compound  space group  method  static relative permittivity
N2H7MgO5P  I-43m  ML-r2SCAN+U+rVV10 and HSE06  5.07
CsLaSi2Te2O12  C2/m  ML-r2SCANh  9.7
GaLi8K4B3P2N6  P21/c  ML-r2SCAN  10.0
strontium manganese tin fluoride (SrMnSnF8)  Pmma  ML-r2SCAN  7.8
Hf2YBO7  P3m1  ML-r2SCAN0  14.8
CrMn2SbO6  R3  ML-r2SCAN+U and HSE06  13.4
NaBiSe2  R-3m  ML-r2SCAN and r2SCAN+rVV10  45.2
barium hafnium indium sulfide (Ba12Hf5In4S30)  Cmmm  ML-r2SCAN and r2SCAN+rVV10  21.1
NaYS2O8  C2/c  ML-r2SCAN  7.8
scandium titanium oxide (Sc2TiO5)  Cmc21  ML-r2SCAN+U+rVV10 and HSE06  17.5
P4S6  P21/c  ML-r2SCAN and r2SCAN+rVV10  7.5
barium bismuth vanadium oxide (Ba2BiVO6)  R-3  ML-r2SCAN  115
magnesium barium selenide (Mg2BaSe3)  Cmc21  ML-HSEsol  9.5
Ag2Hf3Na4Te3O18  P-1  ML-r2SCAN and HSE06  15.7
MgSnO3  R-3  ML-r2SCAN  10.0
CsAu(SO4)2  P21/c  ML-r2SCAN and HSE06  5.15